Machine-learning estimates, not calculations

- corundum (Al2O3), nearest-neighbor pair of an I atom occupying an O site and a Fe atom occupying an Al site: surrogate HSE06 complex binding energy with E_F at the valence band's top -0.6 eV
- baddeleyite-type HfO2, first-neighbour pair formed by the Sr_Hf substitutional defect and Si on the O sublattice: ML-predicted HSE06 Fermi-level-dependent binding energy at the conduction band's bottom -0.85 eV
- diamond cubic Si in Fd-3m, interstitial Cl atom in the first coordination shell of Li at an interstitial site: estimated HSE06 binding energy (positive if they attract) (Fermi level at the conduction band's bottom) 0.68 eV
- 4H-SiC in P63mc, nearest-neighbor pair of Si in place of one C atom and F substituting for Si: ML-predicted HSE06 complex binding energy, F_Si(+1) + Si_C(0) → F_Si–Si_C(+1) 2.64 eV